Learned estimates of DFT results for possibly hypothetical materials.

We ran ML-r2SCAN+rVV10 on Ti$_{0.5}$Al$_{0.44}$Hf$_{0.06}$O$_{1.78}$ glass (remark: a learned potential made the glass) and found that its ρ is 4.1 g/cc. When Y5Ru4Ni (P4/mmm) is calculated with ML-r2SCAN, the ω$_{p}$ is 5.5 eV. We ran ML-r2SCAN+rVV10 on Si$_{3}$GeTe$_{4}$ (21$\bar{3}$1) (#160) and found that its γ$_{surf}$ is 0.4 J/m2. We ran ML-r2SCAN+rVV10 on C$_{7}$H$_{18}$N$_{2}$O$_{6}$ (#4) and found that its effective mass of electrons is 8 mₑ. We ran ML-r2SCAN on Sc$_{5}$IrFe$_{2}$ (#55) and found that its E$_{form}$ is -0.3 eV atom⁻¹. We ran ML-r2SCAN+rVV10 on Ca$_{2}$Fe$_{4}$NiCl$_{18}$ (#148) and found that its effective mass of electrons is 27 mₑ. When the (130) surface of NaLi3GeO4 (I4/m) (from the bulk band edges) is calculated with ML-r2SCAN, the IP is 5.8 eV. When C5H2N4 (Pca21) is calculated with ML-r2SCAN, the bulk modulus is 10 GPa.